compound & symmetry & case & functional & result \\
\hline
NaCl(100) (Fm-3m)/SiO$_{2}$(10-10) (P3$_{2}$21) & - & - & ML-r2SCAN+rVV10 with HSE06 band edges & valence band step from SiO$_{2}$ to NaCl 0.92 eV \\
ZrGa$_{2}$/AlAs(001) interface & - & - & ML-r2SCAN meta-GGA & interfacial energy 0.77 J/m2 \\
K$_{2}$Po$_{4}$Rb$_{2}$Zr & P2$_{1}$/c & - & ML-r2SCAN meta-GGA & effective mass of holes 2.55 m_e \\
S$_{4}$SiTh & I4$_{1}$/amd & neutral silicon vacancy, Si-rich & ML-r2SCAN+rVV10 & formation energy E$_{f}$ 4.64 eV \\